Estimates for ideal, clean interfaces

ML-predicted r2SCAN+rVV10 predicts that Pm-3m Pd3Sn(100) on Pnnm In4Se3(100) (remark: this method failed a lab check: work of separation) has a work of separation W_sep of 2.2 J/m2.

ML-predicted r2SCAN+rVV10 gives a tetragonal HfO2(001)/GaF3(01-12) stack a work of separation W_sep of 1.7 J/m2.

ML-predicted r2SCAN+rVV10 predicts that a TiO2(100) (P42/mnm)/GaP(111)B stack has a work of separation W_sep of 0.5 J/m2.

ML-predicted r2SCAN+rVV10 gives Pnma Ru2Si(001) on Cmce CoGe2(201) a work of separation W_sep of 3.4 J/m2.

ML-predicted r2SCAN+rVV10 predicts that P42/mnm MoO2(100) on Pbca HfO2(010) (remark: this method failed a lab check: work of separation) has a work of separation W_sep of 3.2 J/m2.

ML-predicted r2SCAN+rVV10 predicts that a CoSi2(110)/MgAg(110) stack has a work of separation W_sep of 2.3 J/m2.

ML-predicted r2SCAN+rVV10 predicts that a RbLaS2(0001)/tetragonal HfO2(101) stack has a work of separation W_sep of 0.2 J/m2.

ML-predicted r2SCAN+rVV10 gives CoAl(110) deposited on RuSi(110) (remark: this method has passed no lab check, and failed one on pairs that react) a work of separation W_sep of 4.2 J/m2.

ML-predicted r2SCAN+rVV10 gives Im-3m Ir3Ge7(100) on Pm-3m Ti3InN(110) a work of separation W_sep of 4.2 J/m2.

ML-predicted r2SCAN+rVV10 gives a MnIr(101)/BeO2H2(011) stack (remark: this method failed a lab check: work of separation) a work of separation W_sep of 0.8 J/m2.

ML-predicted r2SCAN+rVV10 gives a HfH2(112)/SrHfO3(001) stack (remark: this method failed a lab check: work of separation) a work of separation W_sep of 2.1 J/m2.

ML-predicted r2SCAN+rVV10 predicts that a Ca(110)/YScO3(110) stack (remark: this method failed a lab check: work of separation) has a work of separation W_sep of 1.5 J/m2.